Approximate values: calculated results with some random noise added.

Our approximate HSE06 hybrid DFT estimate of the binding energy (positive if they attract) (Al_Si(0) + Be_Si(0) → Al_Si–Be_Si(0)) for the Be-Al pair (BeSi–AlSi) in 4H-SiC (P63mc, hexagonal) is 0.20 eV.
The entry for Si on Hf's site next to interstitial O in monoclinic HfO2 (P21/c) records the approximate HSE06 hybrid DFT binding energy (positive if they attract) (between neutral defects) as 1.05 eV.
For reference, the approximate HSE06 hybrid DFT migration barrier (within the (0 0 1) plane) for Br_{i} diffusion in MoS2 (P63/mmc, hexagonal, bulk 2H, -1 charge state) (remark: r2SCAN's barrier changed by -0.31 eV from the smaller supercell to the larger, so it may not be converged in the cell's size) is about 1.35 eV.
Approximate HSE06 with spin–orbit coupling hole barrier from the first layer into the second for the In0.5625Al0.4375As0.5Sb0.5/AlSb heterojunction (substrate: GaP0.0625Sb0.9375(001)): -0.10 eV.
Next is the interface of In0.25Ga0.75N on GaN(0001), where approximate r2SCAN meta-GGA puts the valence band offset (In0.25Ga0.75N less GaN) at 0.22 eV.
Result for the H-N pair (H_{i}–N_{O}) in anatase TiO2 (remark: the host may rearrange around N_O–H_i(+8); N_O–H_i(+8) may not be converged), approximate HSE06 hybrid DFT level, metastable transition level below conduction band (+8/+7): 2.00 eV.
Turning to the O-segregated Σ3(112) Cu GB (2-fold cell, interstitial site 3), the approximate r2SCAN meta-GGA segregation energy per defect amounts to about -0.8 eV.
For the InxAl1−xP (x = 0.75)/GaAs heterojunction (substrate: GaAs(001)), approximate HSE06 with spin–orbit coupling gives the hole barrier from the first layer into the second as about -0.6 eV.
Approximate HSE06 hybrid DFT predicts the segregation energy (from the interior of Si) for N substituting for Ge or Si at the Si0.5Ge0.5/Si(110) heterointerface (1.19×10¹⁴ per cm²) (remark: another sort of site lies lower; the alloy is an ordered stand-in) to be -0.11 eV.
For Cl on S's site next to Cl on S's site in 2H-WS2 (P63/mmc), the binding energy (positive if they attract) (between neutral defects) expected from approximate HSE06 hybrid DFT is 0.2 eV.
The table lists the approximate r²SCAN with HSE06 band edges electron barrier for a PtCoO2/6H-SiC(0001) Schottky junction (remark: this method failed its lab check) as 2.40 eV.
